Estimates from a network trained on simulations for possibly hypothetical materials (not first-principles results).

According to ML-r2SCAN meta-GGA, Pd6SbSr2Zn (C2/m) has a ħω_p of 3.15 eV.

According to ML-r2SCAN meta-GGA, Cu2IrSc3 (P-3m1) has a ħω_p of 4.32 eV.

According to ML-r2SCAN meta-GGA, Al2Mg6Ni9Rh3Ru (P21/c) has a ħω_p of 3.10 eV.

According to ML-r2SCAN meta-GGA, FeHf2ScSi3Zr2 (Fm-3m) has a ħω_p of 1.97 eV.

According to ML-r2SCAN meta-GGA, BaHf2Al20 (Fd-3m) has a ħω_p of 3.22 eV.

At the ML-r2SCAN meta-GGA level, VMnSiGa (R-3m) shows a ħω_p of 2.67 eV.

According to ML-r2SCAN meta-GGA, InLa9Sc2Sr3 (C2/m) has a ħω_p of 1.64 eV.

At the ML-r2SCAN meta-GGA level, NaSr9Pd23Au12 (C2/m) shows a ħω_p of 2.83 eV.

According to ML-r2SCAN meta-GGA, NbW2Ir3 (P4/mmm) has a ħω_p of 7.32 eV.

According to ML-r2SCAN meta-GGA, Ge2V2Zn (C2/m) has a ħω_p of 1.55 eV.

At the ML-r2SCAN meta-GGA level, NaZn13 (Fm-3c) shows a ħω_p of 3.81 eV.

At the ML-r2SCAN meta-GGA level, Nb2Pd8Rh (C2/m) shows a ħω_p of 2.89 eV.

According to ML-r2SCAN meta-GGA, YNi2B2C (yttrium nickel borocarbide) (I4/mmm) has a ħω_p of 4.76 eV.

At the ML-r2SCAN meta-GGA level, MgZnAg14 (Amm2) shows a ħω_p of 7.59 eV.

According to ML-r2SCAN meta-GGA, YGaIr4 (F-43m) has a ħω_p of 2.95 eV.

According to ML-r2SCAN meta-GGA, CuGa3InP3Y (Pc) has a ħω_p of 3.03 eV.